Estimated by a model fitted to DFT

Pm-3m LiTl(110) on P-31c Ti6O(10-10); ML-r²SCAN+rVV10; interfacial work of separation 2.27 J/m²
RbO(011) (Immm)/AgInTe2(110) (I-42d) interface; ML-r²SCAN+rVV10; interfacial work of separation 0.33 J/m²
Na(100) (Im-3m)/Ni3Si(111) (Pm-3m) interface; ML-r²SCAN+rVV10; interfacial work of separation 1.43 J/m²
Fm-3m Cu(111) on Fm-3m CaF2(111); ML-r²SCAN+rVV10 (remark: this method failed a lab check: work of separation); interfacial work of separation 0.43 J/m²
LaTe(100) (Fm-3m)/MgCN2(01-12) (R-3m) interface; ML-r²SCAN+rVV10 (remark: this method failed a lab check: work of separation); interfacial work of separation 0.7 J/m²
P63/mmc Tc(0001) on P63/mmc PdTe(10-10); ML-r²SCAN+rVV10; interfacial work of separation 2.64 J/m²
PdTe(10-11) (P6_3/mmc)/NaCl(100) (Fm-3m) interface; ML-r²SCAN+rVV10 (remark: this method failed a lab check: work of separation); interfacial work of separation 0.23 J/m²
MoO2(001) (P4_2/mnm)/BaTe(100) (Fm-3m) interface; ML-r²SCAN+rVV10 (remark: this method failed a lab check: work of separation); interfacial work of separation 1.3 J/m²
NbGe2(10-10) (P6_222)/CuAl(001) (C2/m) interface; ML-r²SCAN+rVV10; interfacial work of separation 2.76 J/m²
SrMg2As2(0001) (P-3m1)/Sr3As4(010) (Fdd2) interface; ML-r²SCAN+rVV10; interfacial work of separation 0.67 J/m²
Pt2Ge(10-10) (P-62m)/NiSb(0001) (P6_3/mmc) interface; ML-r²SCAN+rVV10; interfacial work of separation 3.49 J/m²
rutile-type MgF2(100)/W(110) interface; ML-r²SCAN+rVV10 (remark: this method failed a lab check: a work of adhesion's change between two substrates); interfacial work of separation 0.65 J/m²
Co(100) (Fm-3m)/Cu2CdSiS4(010) (Pmn2_1) interface; ML-r²SCAN+rVV10 (remark: this method failed a lab check: work of separation); interfacial work of separation 1.55 J/m²
NbP(001) (I4_1md)/HoRh(110) (Pm-3m) interface; ML-r²SCAN+rVV10; interfacial work of separation 3.5 J/m²
Sn(100) on ZrC(110) (rock salt structure); ML-r²SCAN+rVV10 (remark: this method has passed no lab check, and failed one on pairs that react); interfacial work of separation 2.69 J/m²
Pt2Si(100) (I4/mmm)/LaSF(001) (P4/nmm) interface; ML-r²SCAN+rVV10 (remark: this method failed a lab check: work of separation); interfacial work of separation 1.2 J/m²
CuZn(110) on Na2O(111) (antifluorite structure); ML-r²SCAN+rVV10 (remark: this method failed a lab check: a work of adhesion's change between two substrates); interfacial work of separation 0.74 J/m²
ScAs(100) (Fm-3m)/Al(111) (Fm-3m) interface; ML-r²SCAN+rVV10; interfacial work of separation 1.1 J/m²
V-ended A15-type V3Si(111)/CoAl(110) interface; ML-r²SCAN+rVV10 (remark: this method has passed no lab check, and failed one on pairs that react); interfacial work of separation 3.98 J/m²
PtP2(110) (Pa-3)/RbAu(110) (Pm-3m) interface; ML-r²SCAN+rVV10; interfacial work of separation 1.12 J/m²
X1 oxyorthosilicate-type La2SiO5(100)/Mg(0001) interface; ML-r²SCAN+rVV10 (remark: this method failed a lab check: a work of adhesion's change between two substrates); interfacial work of separation 0.86 J/m²
ZrO2(100) (P4_2/nmc)/Te(10-10) (P3_121) interface; ML-r²SCAN+rVV10; interfacial work of separation 0.33 J/m²
MgBe2N2(10-11) (P-3m1)/PbS(100) (Fm-3m) interface; ML-r²SCAN+rVV10; interfacial work of separation 0.42 J/m²
ZrAl3(101) (I4/mmm)/Bi2O2Se(103) (I4/mmm) interface; ML-r²SCAN+rVV10 (remark: this method failed a lab check: work of separation); interfacial work of separation 1.84 J/m²
Ti(10-10) (P6_3/mmc)/Ni2Si(100) (Pnma) interface; ML-r²SCAN+rVV10; interfacial work of separation 4.87 J/m²
Cmcm NiB(010) on P63/mmc Ti(10-10); ML-r²SCAN+rVV10; interfacial work of separation 4.2 J/m²
Y3Ge5(001) (Fdd2)/Cu2HgSiTe4(001) (I-42m) interface; ML-r²SCAN+rVV10 (remark: this method failed a lab check: work of separation); interfacial work of separation 0.86 J/m²
GeTe(100) (Fm-3m)/CsPbBr3(100) (Pm-3m) interface; ML-r²SCAN+rVV10; interfacial work of separation 0.41 J/m²
Sr-ended orthorhombic perovskite-type SrZrO3(010)/RuAl(110) interface; ML-r²SCAN+rVV10 (remark: this method failed a lab check: a work of adhesion's change between two substrates); interfacial work of separation 0.99 J/m²
CaMg2As2(0001) (P-3m1)/SnTe(100) (Fm-3m) interface; ML-r²SCAN+rVV10; interfacial work of separation 0.57 J/m²
NbAs2(20-1) (C2/m)/Ba3SnO(111) (Pm-3m) interface; ML-r²SCAN+rVV10; interfacial work of separation 1.96 J/m²
Rh(111) (Fm-3m)/SrCN2(01-12) (R-3m) interface; ML-r²SCAN+rVV10 (remark: this method failed a lab check: work of separation); interfacial work of separation 1.17 J/m²